Neural-network predictions for possibly hypothetical materials:

- CaLa2O4 (Pnma), O vacancy (VO): ML-HSE06 (remark: further charges may be stable) (+/0) level relative to the valence band maximum 4.24 eV
- cubic Pt(110)/trigonal MgO2H2(0001) stack, coincidence cell 2: ML-r2SCAN+rVV10 with HSE06 band edges (remark: this method failed a lab check) Schottky barrier to the conduction band 3.67 eV
- (010)-oriented WO3 surface (Pnma): ML-r2SCAN+U valence band maximum below the vacuum level 8.52 eV
- Sr2CrTaO6 (I4/m): ML-r2SCAN+U (remark: without LO-TO splitting) highest optical phonon frequency at Γ 857 1/cm
- CaCu5 (P6/mmm), (10-10) surface: ML-RPBE RPBE adsorption energy of N -0.03 eV
- film of tetragonal TlInSe2(110) on hexagonal MoS2(0001): ML-r2SCAN+rVV10 with HSE06 band edges ΔEv (film relative to the substrate) 0.95 eV
- LaYMgAl (F-43m): ML-r²SCAN G-modulus 31.6 GPa
- InxGa1−xAs (x = 0.0625)/GaAs heterojunction, pseudomorphic on Ge(110): ML-HSE06 + spin-orbit coupling (remark: this method failed a lab check) ΔEv (first layer relative to the second layer) 0.03 eV
- KxNa1−xSbO3 (x = 0.5)/BiScO3 heterojunction, pseudomorphic on LaScO3(001): an ML model of a dielectric-dependent hybrid + spin-orbit coupling (remark: this method failed a lab check) ΔEv (first layer relative to the second layer) -1.11 eV
- (301)-oriented CH3N5 surface (P212121): ML-r2SCAN+D4 E_surf 0.18 J m⁻²
- NdRh2Zn (Pnma), (201) surface: ML-r²SCAN work function Φ 3.66 eV
- Li6Tb4Cu2Si4O16F7 (I-4): ML-r2SCAN, quasi-harmonic to first order average linear CTE at 300 K (r2SCAN) 11.3 10⁻⁶/K